## monoclinic Sc2InGe [P21/m, monoclinic]
ML-r²SCAN results
lowest bare plasma energy over all polarisations: 2.19 eV

## orthorhombic Sr2AgGa5 [Cmcm, orthorhombic]
ML-r²SCAN results
lowest bare plasma energy over all polarisations: 2.31 eV

## tetragonal YHfCuSi2 [I-4m2, tetragonal]
ML-r²SCAN results
lowest bare plasma energy over all polarisations: 3.00 eV

## Zr3CoC5 [P-62m]
ML-r²SCAN results
lowest bare plasma energy over all polarisations: 1.96 eV

## monoclinic Nb5Co2BRu2 [Pm, monoclinic]
ML-r²SCAN results
lowest bare plasma energy over all polarisations: 1.90 eV

## orthorhombic Au3Ag3Zn2 [Amm2, orthorhombic]
ML-r²SCAN results
lowest bare plasma energy over all polarisations: 6.93 eV

## cubic TiFe2Ir [F-43m, cubic]
ML-r²SCAN results
lowest bare plasma energy over all polarisations: 2.86 eV

## Lu6IrSb2 [P-62m]
ML-r²SCAN results
lowest bare plasma energy over all polarisations: 1.60 eV

## orthorhombic AuGe [Fddd, orthorhombic]
ML-r²SCAN results
lowest bare plasma energy over all polarisations: 7.46 eV

## hexagonal YMg2Zr5Ta2Rh2 [P63/mmc, hexagonal]
ML-r²SCAN results
lowest bare plasma energy over all polarisations: 2.26 eV

## Y3Pt12Zn [P4/mmm]
ML-r²SCAN results
lowest bare plasma energy over all polarisations: 3.23 eV

## Y6Fe2Pd [Immm]
ML-r²SCAN results
lowest bare plasma energy over all polarisations: 1.39 eV

## monoclinic Nb4ZrAl [C2/m, monoclinic]
ML-r²SCAN results
lowest bare plasma energy over all polarisations: 3.38 eV

## tetragonal Cd3Cu4 [I4/mmm, tetragonal]
ML-r²SCAN results
lowest bare plasma energy over all polarisations: 8.21 eV

## Sr4CuC2O [P-6m2]
ML-r²SCAN results
lowest bare plasma energy over all polarisations: 0.79 eV

## tetragonal Sr2Pd3Si4Ge [P-4m2, tetragonal]
ML-r²SCAN results
lowest bare plasma energy over all polarisations: 2.49 eV